C14H15I2N3Sr [#2] was studied in ML-r2SCAN+rVV10, where its predicted E_g (direct) equals 2.66 eV.

Within ML-r2SCANh, Ca4Ti5Si4O22 [#12] is found to have a predicted E_g (direct) of 3.77 eV.

C2F10BGa [#19] was studied in ML-HSE06, where its predicted E_g (direct) equals 8.42 eV.

BiNiO2F [#20] was studied in ML-r2SCAN, where its predicted E_g (direct) equals 1.99 eV.

BiSb3S6 [#8] was studied in ML-r2SCAN+rVV10, where its predicted E_g (direct) equals 1.15 eV.

Sr2BeO3 [Immm] was studied in ML-r2SCAN, where its predicted E_g (direct) equals 3.72 eV.

Within ML-r2SCAN+rVV10, GaGeSi2N5 [#11] is found to have a predicted E_g (direct) of 3.28 eV.

Ca3AcTi2O8 [#38] was studied in ML-HSE06, where its predicted E_g (direct) equals 1.10 eV.